Formula	Method	Remark	Result
NbN contact on SiGe(100)	ML-r²SCAN	-	interface energy 0.62 J/m²
NbBO4(100) [I41/amd] grown on AlWO4(20-1) [C2/m]	ML-r2SCAN+rVV10	this method failed a lab check	work of separation 0.91 J/m²